Machine-learning estimates, not calculations

| Crystal | Method | Ideal work of separation (W<sub>sep</sub>) [J m-2] |
|---|---|---|
| Pa-3 PdSb2(100) on P-6m2 NbN(10-12) | ML-r2SCAN+rVV10 | 2.72 |
| film of P6<sub>3</sub>/mmc Ta<sub>2</sub>AlC(0001) on Fm-3m LaS(100) | ML-r2SCAN+rVV10 | 2.15 |